# Estimates from a network trained on simulations for possibly hypothetical materials

Task: estimate the ML-r2SCAN result for LaIrSn in P3m1.
Answer: smallest intraband plasma frequency 3.45 eV

Task: estimate the ML-r2SCAN result for CsO$_{2}$Sc in I$\bar{4}$2d, no. 122.
Answer: ab-plane hole mass 3.2 mₑ

Q: What does ML-r2SCAN shifted to the HSE06 gap give for Fr$_{2}$O$_{3}$Se in I$\bar{4}$m2, no. 119?
A: The photon energy hν at the 1 per micron onset of direct absorption is 5.37 eV.

Task: estimate the ML-r2SCAN result for BaBi$_{2}$Nb$_{2}$O$_{10}$Sr in P$\bar{3}$m1, no. 164.
Answer: net magnetic moment μ 0.000 μB per atom